According to ML-r2SCAN+rVV10, La4AuV3 (Cmmm) has a minimum unscreened plasma frequency of 1.5 eV.

According to ML-r2SCAN meta-GGA, SrCa₂YNi (No. 123) has a minimum unscreened plasma frequency of 2.3 eV.

According to ML-r2SCAN meta-GGA, Rh₃Cu₂Sb (No. 1) has a minimum unscreened plasma frequency of 2.9 eV.

According to ML-r2SCAN meta-GGA, Rh₃Ni₄Pt₄ (No. 71) has a minimum unscreened plasma frequency of 4.7 eV.

According to ML-r2SCAN meta-GGA, CaNiS₂ (No. 129) has a minimum unscreened plasma frequency of 0.4 eV.

According to ML-r2SCAN meta-GGA, Ag3Zn2Mg6 (R-3m) has a minimum unscreened plasma frequency of 5.9 eV.

At the ML-r2SCAN+rVV10 level, HfTiSe4 (C2/m) shows a minimum unscreened plasma frequency of 0.3 eV.

According to ML-r2SCAN meta-GGA, Ir₉Al₂Sb (No. 123) has a minimum unscreened plasma frequency of 2.8 eV.

At the ML-r2SCAN meta-GGA level, AuCrTe₂ (No. 160) shows a minimum unscreened plasma frequency of 1.3 eV.

At the ML-r2SCAN meta-GGA level, CaAu2Sn2 (P4/nmm) shows a minimum unscreened plasma frequency of 4.8 eV.

At the ML-r2SCAN meta-GGA level, NbRh5Pt2 (I4/mmm) shows a minimum unscreened plasma frequency of 4.5 eV.

According to ML-r2SCAN meta-GGA, BaSc5Zn4 (P4/mmm) has a minimum unscreened plasma frequency of 1.5 eV.

According to ML-r2SCAN meta-GGA, Sc₂MgAu₆ (No. 12) has a minimum unscreened plasma frequency of 3.8 eV.

At the ML-r2SCAN meta-GGA level, Ca₃NiSn₃ (No. 12) shows a minimum unscreened plasma frequency of 1.9 eV.

At the ML-r2SCAN meta-GGA level, GdPtGa (No. 62) shows a minimum unscreened plasma frequency of 3.0 eV.

At the ML-r2SCAN meta-GGA level, Ba₂Sr₄Co₇Ni₇B₄ (No. 5) shows a minimum unscreened plasma frequency of 1.1 eV.